Compound; Symmetry; Case; Theory; Migration barrier E_m [eV]
SrCu₂O₂; I4₁/amd, tetragonal; Cu diffusion via vacancies, ion charge: 1, path: the easiest; ML-HSE06 on a learned potential's paths; 0.68
HfZr₆TaN₈; Fm3̄m, cubic; N hopping between interstitial positions, path: the easiest; ML-r2SCAN on a learned potential's paths; 1.26
ScSi₂In₂B; P4/mmm, tetragonal; B diffusion via vacancies, path: the easiest; ML-r2SCAN on a learned potential's paths; 1.42
Rb2UO4; I4/mmm; O migration by the vacancy mechanism, charge: -2, path: the easiest; ML-r2SCAN on a learned potential's paths; 0.68
CuPtO₂; R3̄m, rhombohedral; O diffusion via vacancies, path: the easiest; ML-r2SCAN+U on a learned potential's paths; 2.52
RhNbO4; P2/c; Rh migration by the vacancy mechanism, charge: 3, path: the easiest; ML-HSE06 on a learned potential's paths; 2.59
TeZr2N2; I4/mmm; N migration by the vacancy mechanism, path: the easiest; ML-r2SCAN on a learned potential's paths; 1.55
Ba₂ZrW₂N₆; R3̄m, rhombohedral; N diffusion via vacancies, ion charge: -3, path: the easiest; ML-r2SCAN on a learned potential's paths; 1.50
NbON; P21/c; O migration by the vacancy mechanism, charge: -2, path: the easiest; ML-r2SCAN on a learned potential's paths; 1.09
NiSi2; Cmcm; Si migration by the interstitial mechanism, path: the easiest; ML-r2SCAN on a learned potential's paths; 0.52
IrP₂O₅; C2/m, monoclinic; Ir diffusion via vacancies, ion charge: 1, path: the easiest; ML-r2SCAN+rVV10 on a learned potential's paths; 2.34
Ni2Zn5; R-3m; Zn migration by the vacancy mechanism, path: the easiest; ML-r2SCAN on a learned potential's paths; 0.37